Properties predicted by machine learning for real and hypothetical materials (not simulated directly)

Calculations on YBa2LaRh [P4/mmm] with ML-r2SCAN meta-GGA yield an elastic constant (C66) of 11.7 GPa.